Estimates for ideal, clean interfaces

the YCu5 (10-10)/PdCoO2 (01-12) interface was studied in ML-predicted r²SCAN+rVV10, where its work of separation equals 2.95 J/m².
the trigonal germanium dioxide (10-10)/manganese(II) fluoride (100) interface was studied in ML-predicted r²SCAN+rVV10, where its work of separation equals 1.4 J/m².
the Ba2PCl (10-14)/Ag2SiS3 (001) interface was studied in ML-predicted r²SCAN+rVV10, where its work of separation equals 0.97 J/m².
the YGe (001)/barium carbonate (001) interface was studied in ML-predicted r²SCAN+rVV10 (remark: this method failed a lab check: work of separation), where its work of separation equals 1.08 J/m².
CrB-type vanadium monoboride (111) with a titanium (0001) overlayer was studied in ML-predicted r²SCAN+rVV10 (remark: this method has passed no lab check, and failed one on pairs that react), where its work of separation equals 5.36 J/m².
P21/c Pd7Se2(10-1) on Fm-3m VN(100) was studied in ML-predicted r²SCAN+rVV10, where its work of separation equals 1.69 J/m².
the ScRh3 (100)/palladium (100) interface was studied in ML-predicted r²SCAN+rVV10, where its work of separation equals 4.83 J/m².
Al3Sc(111) on Y2Si2O7(110) (thortveitite structure) was studied in ML-predicted r²SCAN+rVV10 (remark: this method failed a lab check: a work of adhesion's change between two substrates), where its work of separation equals 1.12 J/m².
C2 BaTi2O5(10-1) on R-3m KErS2(10-14) was studied in ML-predicted r²SCAN+rVV10, where its work of separation equals 1.15 J/m².
Within ML-predicted r²SCAN+rVV10, the Cu2ZnSiTe4 (110)/platinum diarsenide (110) interface is found to have a work of separation of 0.96 J/m².
Within ML-predicted r²SCAN+rVV10, Fm-3m Co2FeAl(110) on Pm-3m MgPd(110) is found to have a work of separation of 3.25 J/m².
Within ML-predicted r²SCAN+rVV10, the cubic niobium nitride (100)/praseodymium oxyiodide (001) interface (remark: this method failed a lab check: work of separation) is found to have a work of separation of 0.36 J/m².
Within ML-predicted r²SCAN+rVV10, the vanadium dihydride (111)/rhombohedral gallium oxide (01-12) interface (remark: this method failed a lab check: work of separation) is found to have a work of separation of 1.65 J/m².
Within ML-predicted r²SCAN+rVV10, the indium phosphate (011)/strontium telluride (100) interface is found to have a work of separation of 0.78 J/m².
Within ML-predicted r²SCAN+rVV10, FeB-type zirconium monosilicide (111) with a sodium (110) overlayer (remark: this method has passed no lab check, and failed one on pairs that react) is found to have a work of separation of 1.09 J/m².
ζ-Fe2N-type dimolybdenum carbide (110) with a magnesium (0001) overlayer was studied in ML-predicted r²SCAN+rVV10 (remark: this method has passed no lab check, and failed one on pairs that react), where its work of separation equals 2.94 J/m².
the Na3AgO2 (001)/Ca4Bi2O (001) interface was studied in ML-predicted r²SCAN+rVV10, where its work of separation equals 0.51 J/m².
P63/mmc K3Bi(0001) on P-3m1 La2O2S(0001) was studied in ML-predicted r²SCAN+rVV10, where its work of separation equals 0.29 J/m².
Within ML-predicted r²SCAN+rVV10, Cm AlGa3N4(010) [wurtzite (11-20)] on C2/c LaNbO4(010) is found to have a work of separation of 1.85 J/m².
Within ML-predicted r²SCAN+rVV10, the niobium diselenide (0001)/Nb3Si2 (100) interface is found to have a work of separation of 2.11 J/m².
Within ML-predicted r²SCAN+rVV10, Pm-3m Rb3AuO(110) on Ia-3 Gd2O3(110) is found to have a work of separation of 1.64 J/m².
the AuZn (111)/TaNi2 (110) interface was studied in ML-predicted r²SCAN+rVV10, where its work of separation equals 3.32 J/m².
Within ML-predicted r²SCAN+rVV10, the actinium oxychloride (001)/strontium orthotitanate (001) interface is found to have a work of separation of 0.2 J/m².
Pmmn Ag3Sn(100) on P63/mmc MoTe2(0001) was studied in ML-predicted r²SCAN+rVV10 (remark: this method failed a lab check: work of separation), where its work of separation equals 0.62 J/m².